Values estimated by a neural network for known or invented materials.

Q: What does ML-DFT-r2SCAN give for non-crystalline zirconium-hafnium-boron (60 at.% Zr, 24 at.% Hf and 16 at.% B) (remark: a learned potential made the glass; the modulus is about 15% above a fully relaxed glass's)?
A: The E is 85 GPa.

Q: What does ML-DFT-PBEsol give for SrGe2O5 (space group #62)?
A: The shear modulus G is 35.7 GPa.

Q: What does ML-r2SCAN+rVV10 give for Sc3Ni7PtAu (space group P2/m)?
A: The shear modulus G is 76 GPa.

Q: What does ML-DFT-r2SCAN give for Au5Pd5Sr2 (space group #47)?
A: The shear modulus G is 44.2 GPa.

Task: estimate the ML-HSE06 + SOC result for In0.6875Ga0.3125As/In0.3125Al0.6875As0.75Sb0.25 on InAs0.4375P0.5625(001) (remark: this method failed a lab check).
Answer: conduction band step from In0.6875Ga0.3125As to In0.3125Al0.6875As0.75Sb0.25 0.92 eV

Task: estimate the ML-DFT-r2SCAN result for AgPt2FeSc4 (space group #166).
Answer: bulk modulus 115 GPa

Q: What does ML-r2SCAN+rVV10 with HSE06 band edges give for the orthorhombic perovskite YScO3(001)/tetragonal CuInS2(110) interface?
A: The valence band step from CuInS2 to YScO3 is -1.74 eV.

Q: What does ML-r2SCAN+rVV10 with HSE06 band edges give for ML HfS2 supported on VN(100) (remark: this method failed a lab check)?
A: The n-type barrier height is 0.26 eV.

Task: estimate the ML-r2SCAN with HSE06 band edges result for a Nb4N5/H-terminated diamond(111) Schottky contact (remark: this method failed a lab check).
Answer: n-type barrier height 4.39 eV

Q: What does ML-DFT-r2SCAN give for Ir in Al at 750 K?
A: The intergranular segregation free energy is -0.62 eV.

Q: What does ML-DFT-r2SCAN give for Hf2GeSb (space group #11)?
A: The bulk modulus is 117 GPa.

Task: estimate the ML-DFT-r2SCAN result for the (001) Nb12LiNa3O20F24 surface (space group #71).
Answer: VBM depth below vacuum 7.61 eV

Q: What does ML-DFT-r2SCAN give for RaZn2Si2O7·H2O (space group #41)?
A: The hole mass is 5.3 m_e.

Q: What does an ML model of the study of a defect (r2SCAN, against HSE06's band edges, with one trapped carrier's self-interaction removed) give for a Fe_Ga center in digallium triselenide (Ga2Se3) (space group #9) (remark: further charges may be stable)?
A: The defect formation energy E_f (E_F at midgap, most favorable chemical potentials) is 0.28 eV.

Task: estimate the ML-DFT-r2SCAN result for Eu6Co18Ni3Rh5 (space group P-1).
Answer: predicted bandgap 0.00 eV

Q: What does ML-r2SCAN+rVV10 give for CaYP2Au3S3 (space group P-1)?
A: The hole mass is 0.70 m_e.